Estimates for ideal, clean interfaces

When a cadmium tin arsenide (100)/barium hydride chloride (001) junction is calculated with ML-r2SCAN+rVV10, the work of separation is 0.28 J/m².
We ran ML-r2SCAN+rVV10 on Pm-3m VIr3(111) on Fddd TiSi2(001) and found that its work of separation is 5.3 J/m².
We ran ML-r2SCAN+rVV10 on a titanium diboride (0001)/iron platinum (100) junction and found that its work of separation is 5.51 J/m².
We ran ML-r2SCAN+rVV10 on P4/nmm PbClF(001) on Fm-3m SrO(100) and found that its work of separation is 0.34 J/m².
When a LiPb(11-20)/copper aluminum disulfide (101) junction is calculated with ML-r2SCAN+rVV10 (remark: this method failed a lab check: work of separation), the work of separation is 0.84 J/m².
We ran ML-r2SCAN+rVV10 on a NdPt₂(110)/LiPb(01-12) junction and found that its work of separation is 1.95 J/m².
When a thulium nitride (100)/tin monoxide (001) junction is calculated with ML-r2SCAN+rVV10, the work of separation is 0.5 J/m².
We ran ML-r2SCAN+rVV10 on Pm-3m MgAu(111) on P-3m1 Ni2In3(0001) and found that its work of separation is 2.56 J/m².
We ran ML-r2SCAN+rVV10 on a CuAl(001)/zirconium monosilicide (010) junction and found that its work of separation is 2.82 J/m².
When tantalum(110)/rock salt-type vanadium carbide (001) is calculated with ML-r2SCAN+rVV10 (remark: this method has passed no lab check, and failed one on pairs that react), the work of separation is 4.62 J/m².
When a thorium monotelluride (110)/LaPt₂(111) junction is calculated with ML-r2SCAN+rVV10, the work of separation is 2.17 J/m².
When a praseodymium dihydride (111)/Sr₂PdO₃(101) junction is calculated with ML-r2SCAN+rVV10 (remark: this method failed a lab check: work of separation), the work of separation is 1 J/m².
We ran ML-r2SCAN+rVV10 on a palladium(110)/nickel oxide (100) junction (remark: this method failed a lab check: work of separation) and found that its work of separation is 1.59 J/m².
We ran ML-r2SCAN+rVV10 on gallium(010)/rock salt-type sodium fluoride (110) (remark: this method failed a lab check: a work of adhesion's change between two substrates) and found that its work of separation is 0.35 J/m².
When I-4 Ti3Ge(101) on Fm-3m PtSn2(110) is calculated with ML-r2SCAN+rVV10, the work of separation is 2.4 J/m².
We ran ML-r2SCAN+rVV10 on an orthorhombic calcium stannate (010)/thallium bromide (110) junction and found that its work of separation is 0.8 J/m².
When Sr(111) on LaOBr(001) (matlockite structure) is calculated with ML-r2SCAN+rVV10 (remark: this method failed a lab check: a work of adhesion's change between two substrates), the work of separation is 0.4 J/m².
When Pm-3m ScPd3(111) on P6/mmm NdGa2(0001) is calculated with ML-r2SCAN+rVV10, the work of separation is 3.01 J/m².
When a Zr₂Ni(101)/silver gallium sulfide (110) junction is calculated with ML-r2SCAN+rVV10 (remark: this method failed a lab check: work of separation), the work of separation is 3.14 J/m².
We ran ML-r2SCAN+rVV10 on a molybdenum diboride (10-14)/rhodium monotelluride (10-10) junction and found that its work of separation is 1.68 J/m².
We ran ML-r2SCAN+rVV10 on P4/mcc TaTe4(100) on I4/mmm Na2HgO2(110) (remark: this method failed a lab check: work of separation) and found that its work of separation is 0.33 J/m².
We ran ML-r2SCAN+rVV10 on hafnium(0001)/aluminium diboride-type yttrium diboride (10−11) (remark: this method has passed no lab check, and failed one on pairs that react) and found that its work of separation is 3.05 J/m².
When an aluminum nitride (0001)A/magnesium silicon arsenide (100) junction is calculated with ML-r2SCAN+rVV10, the work of separation is 3.65 J/m².
When P213 RhSi(110) on F-43m ZnSe(110) is calculated with ML-r2SCAN+rVV10 (remark: this method failed a lab check: work of separation), the work of separation is 0.79 J/m².
When a barium hexafluorotitanate (10-10)/Zr₃GeO₈(001) junction is calculated with ML-r2SCAN+rVV10, the work of separation is 0.86 J/m².
When a ferric oxide (10-11)/barium hexafluorotitanate (01-12) junction is calculated with ML-r2SCAN+rVV10, the work of separation is 0.8 J/m².
When a cesium(110)/cobalt aluminide (110) junction is calculated with ML-r2SCAN+rVV10, the work of separation is 0.89 J/m².
When a Cu₂SiS₃(010)/Sr₃SiO(100) junction is calculated with ML-r2SCAN+rVV10, the work of separation is 1.8 J/m².
When an aluminum(100)/tin telluride (100) junction is calculated with ML-r2SCAN+rVV10 (remark: this method failed a lab check: work of separation), the work of separation is 0.83 J/m².
We ran ML-r2SCAN+rVV10 on a hafnium disulfide (0001)/antimony telluride (0001) junction and found that its work of separation is 0.24 J/m².
When a magnesium(10-10)/Ba₃P₂O₈(01-15) junction is calculated with ML-r2SCAN+rVV10 (remark: this method failed a lab check: work of separation), the work of separation is 0.88 J/m².
When a silver molybdate (111)/AgScO₂(0001) junction is calculated with ML-r2SCAN+rVV10, the work of separation is 1.08 J/m².